Machine-learning estimates, not calculations

β-gallia (C2/m), Cl-Ni pair (Cl_O–Niᵢ) by surrogate hybrid DFT (HSE06) -> pair binding energy (positive = bound) for E_F at the CBM 0.08 eV
gallium mononitride, In-Te pair (In_Ga–Te_N) by ML-estimated hybrid DFT (HSE06) -> pair binding energy (positive = bound) for neutral pair from neutral constituents -0.1 eV
HfSiO4 (I41/amd), Ag on Hf's site next to In on Hf's site by estimated hybrid DFT (HSE06) -> pair binding energy (positive = bound) for neutral pair from neutral constituents 0.46 eV
monoclinic ordered Hf₀.₅Zr₀.₅O₂ (Pc), La-Sb pair (La_Hf–Sb_Zr), compositionally ordered alloy by estimated hybrid DFT (HSE06) -> pair binding energy (positive = bound) for La_Hf′ + Sb_Zr′′ -> (La_Hf–Sb_Zr)′′′ -0.03 eV
zinc-blende Si₀.₅Ge₀.₅ (F-43m), Zr-Fe pair (Zr_Ge–Feᵢ), compositionally ordered alloy by ML-predicted hybrid DFT (HSE06) -> pair binding energy (positive = bound) for Zr_Ge× + Feᵢ• -> (Zr_Ge–Feᵢ)• 0.37 eV
elemental silicon, Bi-Na pair (Bi_Si–Naᵢ) by ML-estimated hybrid DFT (HSE06) -> pair binding energy (positive = bound) for Bi_Si× + Naᵢ• -> (Bi_Si–Naᵢ)• -0.02 eV
aluminium nitride, defect pair of S on the N site and a vanadium interstitial by ML-hybrid DFT (HSE06) -> pair binding energy (positive = bound) for S_N× + vanadiumᵢ′ -> (S_N–vanadiumᵢ)′ 0.88 eV
α-quartz germanium oxide, Cl-Mo pair (Cl_O–Mo_Ge) by estimated hybrid DFT (HSE06) -> pair binding energy (positive = bound) for neutral pair from neutral constituents 0.65 eV
gallium monoarsenide, Ga-Sr pair (Ga_As–Sr_Ga) by surrogate hybrid DFT (HSE06) -> pair binding energy (positive = bound) for Ga_As• + Sr_Ga× -> (Ga_As–Sr_Ga)• 1.06 eV
baddeleyite-type hafnium dioxide, Na-F pair (Na_Hf–Fᵢ) by ML-predicted hybrid DFT (HSE06) -> pair binding energy (positive = bound) for Fermi level at the host's own trapped hole's level -0.2 eV
α-aluminium oxide (R-3c), C-Li pair (C_Al–Li_Al) by ML-predicted hybrid DFT (HSE06) -> pair binding energy (positive = bound) for C_Al•• + Li_Al• -> (C_Al–Li_Al)••• 0.92 eV
ZrSiO4 (I41/amd), C on Zr's site next to Mg on Zr's site by ML-predicted hybrid DFT (HSE06) -> pair binding energy (positive = bound) for E_F at midgap 0.42 eV
bixbyite In2O3 (Ia-3), Nb on In's site next to interstitial vanadium (V, which isn't a vacancy) by ML-estimated hybrid DFT (HSE06) -> pair binding energy (positive = bound) for Nb_In•• + vanadiumᵢ• + 2 e⁻ -> (Nb_In–vanadiumᵢ)• -0.06 eV
zinc monoxide, Zr-Na pair (Zr_Zn–Naᵢ) by ML-predicted hybrid DFT (HSE06) -> pair binding energy (positive = bound) for neutral pair from neutral constituents -0.65 eV
2H-molybdenum(IV) sulfide (P6₃/mmc), Al-Si pair (Al_Mo–Si_Mo) by ML-hybrid DFT (HSE06) -> pair binding energy (positive = bound) for Al_Mo′ + Si_Mo′ -> (Al_Mo–Si_Mo)′′ 0.27 eV
cubic zinc(II) sulfide, vacancy-Li pair (V_S–Liᵢ) by surrogate hybrid DFT (HSE06) -> pair binding energy (positive = bound) for V_S′′ + Liᵢ• -> (V_S–Liᵢ)′ 1.97 eV
4H-carborundum (P6₃mc), F-S pair (F_C–S_Si) by ML-predicted hybrid DFT (HSE06) -> pair binding energy (positive = bound) for F_C• + S_Si•• -> (F_C–S_Si)••• 0.59 eV
magnesium monoxide, Ge-Li pair (Ge_Mg–Li_Mg) by ML-predicted hybrid DFT (HSE06) -> pair binding energy (positive = bound) for neutral pair from neutral constituents 4.23 eV
gallium monophosphide, Be-W pair (Be_Ga–W_Ga) by ML-predicted hybrid DFT (HSE06) -> pair binding energy (positive = bound) for Be_Ga′ + W_Ga•• -> (Be_Ga–W_Ga)• 0.64 eV
monoclinic zirconium oxide, Ta-W pair (Ta_Zr–W_Zr) by estimated hybrid DFT (HSE06) -> pair binding energy (positive = bound) for Ta_Zr• + W_Zr• -> (Ta_Zr–W_Zr)•• -0.08 eV
diamond (carbon), Pt-Sn pair (Pt_C–Sn_C) by surrogate hybrid DFT (HSE06) -> pair binding energy (positive = bound) for Pt_C•• + Sn_C× -> (Pt_C–Sn_C)•• 1.28 eV
2H-tungsten(IV) selenide, La-Cl pair (La_W–Clᵢ) by estimated hybrid DFT (HSE06) -> pair binding energy (positive = bound) for La_W′ + Clᵢ• -> (La_W–Clᵢ)× 1.02 eV
zinc-blende ZnSe (F-43m), Mn on Zn's site next to interstitial Li by surrogate hybrid DFT (HSE06) -> pair binding energy (positive = bound) for neutral pair from neutral constituents 1.17 eV
rhombohedral lanthanum aluminum oxide (R-3c), Ga-Hf pair (Ga_O–Hf_La) by surrogate hybrid DFT (HSE06) -> pair binding energy (positive = bound) for Ga_O••• + Hf_La• -> (Ga_O–Hf_La)•••• 0.44 eV
rutile titanium(IV) oxide (P4_2/mnm), defect pair of K incorporated on the Ti sublattice and Sc incorporated on the Ti sublattice by estimated hybrid DFT (HSE06) -> pair binding energy (positive = bound) for K_Ti• + Sc_Ti× -> (K_Ti–Sc_Ti)• 0.36 eV
CuAu-I ordered InGaAs2 (P-4m2), Be on Ga's site next to Zr on Ga's site, an ordered alloy by surrogate hybrid DFT (HSE06) -> pair binding energy (positive = bound) for E_F at the VBM 0.3 eV
cubic dicopper oxide (Pn-3m), As-Sr pair (As_O–Sr_Cu) by estimated hybrid DFT (HSE06) -> pair binding energy (positive = bound) for neutral pair from neutral constituents 2.02 eV
α-quartz silicon(IV) oxide, N-Si pair (N_O–Si_O) by ML-predicted hybrid DFT (HSE06) -> pair binding energy (positive = bound) for N_O′ + Si_O′′ -> (N_O–Si_O)′′′ -0.87 eV
hexagonal La2O3 (P-3m1), Ga on La's site next to interstitial Mn by ML-predicted hybrid DFT (HSE06) -> pair binding energy (positive = bound) for Ga_La× + Mnᵢ• -> (Ga_La–Mnᵢ)• 0.95 eV